Q: What does ML-r²SCAN give for KYPO4F in Cc, No. 9?
A: The predicted gap slope with log volume is -6.31 eV.

Q: What does ML-r2SCAN with HSE06 band edges give for a P dopant on an O site in Sr2PtSiO6 in P2_1/c, No. 14 (remark: further charges may be stable)?
A: The transition level below conduction band (+1/0) is 1.53 eV.

Q: What does ML-r2SCAN shifted to the HSE06 gap give for ordered Ba0.5Ca0.5ZnSnN2 in P-1, No. 2?
A: The predicted onset above band gap is 0.236 eV.

Task: estimate the ML-r2SCAN with HSE06's shift result for glassy Hf–Nb–Si–Zr–O (16.7 at.% Hf, 7.4 at.% Nb, 4.8 at.% Si, 3.2 at.% Zr and 67.9 at.% O) (remark: a learned potential made the glass; this method failed a lab check).
Answer: refractive index at 633 nm 2.043

Q: What does ML-r2SCAN+rVV10 shifted to the HSE06 gap give for Ra2Mg3Cd4S6Cl6 in C2/c?
A: The onset of direct absorption at 10 per μm is 4.69 eV.

Q: What does ML-r²SCAN give for MgAlCrSe4 in Imma?
A: The distance to the next conduction band of its spin is 0.05 eV.

Q: What does ML-r²SCAN give for Pt3Os4Zn2 in C2/m, No. 12?
A: The elastic constant (C13) is 191 GPa.

Task: estimate the ML-r²SCAN result for Hf3Zr18Sc8Nb2Al4 in C2/m, No. 12.
Answer: longitudinal sound speed 4.84 km/s

Q: What does ML-r²SCAN give for Rh2Pt9Ag in P4/mmm, No. 123?
A: The interband ε2 (2 eV) is 24.2.

Task: estimate the ML-r2SCAN+U result for Sr3Mn2ZrO9 in P-3m1, No. 164 (at 300 K).
Answer: four phonon percent of heat carrying phonons scattering 13.8

Task: estimate the ML-r2SCAN with HSE06 band edges result for a Li dopant on a Be site in CdBeS2 in Pna2_1, No. 33 (in the growth that favours it most) (remark: further charges may be stable).
Answer: formation energy with Fermi level at valence band top (charge -1) 1.86 eV

Q: What does ML-r2SCAN+rVV10 give for α2-Ti3Al (0001) deposited on cubic LaTe (100)?
A: The contact potential is 1.57 eV.

Task: estimate the ML-GGA-PBEsol result for Ti2WPt5 in P4/mmm.
Answer: volume 15.0 Å³/atom

Q: What does ML-r2SCAN+rVV10 give for AsP2H4IO2 in Pnma?
A: The volume is 16.1 Å³/atom.

Task: estimate the ML-r2SCAN with HSE06 band edges result for YNi on a H-terminated diamond (110) substrate (remark: this method failed a lab check).
Answer: hole barrier 1.35 eV

Task: estimate the ML-r2SCAN+rVV10 result for Ag2MgP2O6 in C2/c, No. 15 (at 300 K).
Answer: lattice thermal conductivity (c) 1.88 W/(m K)

Q: What does ML-r2SCAN+U give for LaGe(PO4)2 in C2, No. 5?
A: The predicted least direct gap slope with log volume is -1.35 eV.

Q: What does ML-r2SCAN+rVV10 shifted to the HSE06 gap give for Rb8OBr3F3 in R-3m, No. 166?
A: The onset of direct absorption at 10 per μm is 5.42 eV.

Q: What does ML-r²SCAN give for YScTiS5 in Cmc21?
A: The hydrostatic bulk modulus is 65 GPa.

Q: What does ML-r²SCAN give for MnRh7 in Fm-3m?
A: The interband ε2 (0.75 eV) is 104.

Q: What does ML-r²SCAN give for AcMnAsPt3Rh3O8 in P3m1?
A: The formation energy with spin-orbit coupling is -1.35 eV/atom.

Q: What does ML-r2SCAN+rVV10 give for F6H8N2O6 in C2/c?
A: The hole density of states mass is 20.8 m_e.

Task: estimate the ML-r2SCAN+rVV10 with HSE06 band edges result for B2 PrMg (100) on a tetragonal LaCuOSe (101) substrate (remark: this method failed a lab check; 4f levels left out).
Answer: hole barrier 1.85 eV

Q: What does ML-r2SCAN+U give for Bi2CoCrO6 in R3, No. 146 (at 300 K)?
A: The lattice thermal conductivity in 100 nm grains is 3.20 W/(m K).